Learned estimates of DFT results (not first-principles results):

When a-Te0.29Se0.29As0.25In0.17 is calculated with ML-r²SCAN+rVV10 (remark: a learned potential made the glass), the density ρ is 5.29 g/cc.
We ran ML-r²SCAN on monoclinic C2CuPd2Zn (space group P2/m) and found that its plasma frequency ωp is 4.66 eV.